Machine-learning estimates, not calculations

At the ML-r2SCAN+rVV10 level, AuSn$_4$ (110) (Ccce)/V$_3$Si (110) (Pm-3n) shows a work of separation of 3.41 J/m². According to ML-r2SCAN+rVV10, Ta (110)/Pb-ended PbTiO$_3$ (100) (tetragonal perovskite structure) (remark: this method failed a lab check: a work of adhesion's change between two substrates) has a work of separation of 1.58 J/m². At the ML-r2SCAN+rVV10 level, YSi$_2$ (11-20) (P6/mmm)/TiB$_2$ (0001) (P6/mmm) shows a work of separation of 3.56 J/m². At the ML-r2SCAN+rVV10 level, Pnma LaYO3(001) on I-42d ZnSnAs2(110) shows a work of separation of 1.13 J/m².